R-3m SrZrN2(10-14) on R-3m GeSb2Te4(0001) was studied in ML-r2SCAN+rVV10, where its interface dipole barrier equals -1.20 eV. I-43m Li3NbO4(110) on Pnma Bi2S3(100) was studied in ML-r2SCAN+rVV10, where its interface dipole barrier equals -0.34 eV. Within ML-r2SCAN+rVV10, P4/mmm Ba2Nb5O9(001) on P42/nmc HfO2(001) is found to have an interface dipole barrier of -1.32 eV. orthorhombic Ag3Sn(100) on top of cubic BeS(110), fit 3 was studied in ML-r2SCAN+rVV10, where its interface dipole barrier equals -0.13 eV. Within ML-r2SCAN+rVV10, cubic PaN(111) on top of orthorhombic PdSe2(001) is found to have an interface dipole barrier of -1.51 eV. tetragonal Y2BiO2(103) on top of cubic LaN(100), fit 2 was studied in ML-r2SCAN+rVV10, where its interface dipole barrier equals 1.21 eV. cubic TiN(100) on top of monoclinic Lu2Si2O7(110) was studied in ML-r2SCAN+rVV10, where its interface dipole barrier equals -0.38 eV. Within ML-r2SCAN+rVV10, rhombohedral AgScO2(0001) on top of cubic InP(100), fit 2 is found to have an interface dipole barrier of -1.44 eV. hexagonal BN(0001) on top of rhombohedral AgScO2(01-12), fit 2 was studied in ML-r2SCAN+rVV10, where its interface dipole barrier equals -0.33 eV. P4/mmm CuAu(101) on Fd-3m Y2Ti2O7(110) was studied in ML-r2SCAN+rVV10, where its interface dipole barrier equals 1.34 eV. orthorhombic LaYO3(100) on top of cubic K2O(111) was studied in ML-r2SCAN+rVV10, where its interface dipole barrier equals 1.37 eV. Pm-3m BaZrO3(110) on P21/m TiS3(10-1) was studied in ML-r2SCAN+rVV10, where its interface dipole barrier equals -0.61 eV. F-43m AlP(111)A on Fd-3m Ge(100), fit 2 was studied in ML-r2SCAN+rVV10, where its interface dipole barrier equals -0.30 eV. Fm-3m TiN(100) on F-43m InP(110), fit 2 was studied in ML-r2SCAN+rVV10, where its interface dipole barrier equals -1.72 eV. Within ML-r2SCAN+rVV10, cubic TbMg(100) on top of trigonal SrMg2As2(0001) is found to have an interface dipole barrier of 0.33 eV. Within ML-r2SCAN+rVV10, tetragonal Ti5Te4(110) on top of rhombohedral Ga7Te10(01-12) is found to have an interface dipole barrier of -1.00 eV. Within ML-r2SCAN+rVV10, monoclinic CuAl(11-2) on top of orthorhombic Sb2Se3(100), fit 2 is found to have an interface dipole barrier of -0.11 eV. cubic PtP2(100) on top of orthorhombic Sb2S3(100) was studied in ML-r2SCAN+rVV10, where its interface dipole barrier equals 0.63 eV. cubic ThO2(110) on top of rhombohedral RbLaO2(10-14) was studied in ML-r2SCAN+rVV10, where its interface dipole barrier equals 1.00 eV. Within ML-r2SCAN+rVV10, orthorhombic Cr3C2(101) on top of cubic ZnS(110) is found to have an interface dipole barrier of 0.02 eV. rhombohedral TiNb3O6(11-20) on top of tetragonal Si3Ge(110) [diamond structure (100)] was studied in ML-r2SCAN+rVV10, where its interface dipole barrier equals -0.60 eV. Pm-3m HoRh(110) on Cmc21 Si2N2O(110) was studied in ML-r2SCAN+rVV10, where its interface dipole barrier equals -0.85 eV. Within ML-r2SCAN+rVV10, cubic YAg(100) on top of rhombohedral Sb2Te3(0001) is found to have an interface dipole barrier of -1.20 eV. Within ML-r2SCAN+rVV10, cubic FeRh(110) on top of cubic Li2Se(110) is found to have an interface dipole barrier of 1.66 eV.